Predictions of a model fitted to DFT for materials that may not exist:

At the ML-r²SCAN and HSE06 level, Gd₆WO₁₂ (space group P2₁, monoclinic) shows an ion-clamped dielectric constant of 4.07.
According to ML-r2SCAN, Sr₃ZnTe₄ (space group P4̄3m, cubic) has an optical dielectric constant calculated with r2SCAN of 4.74.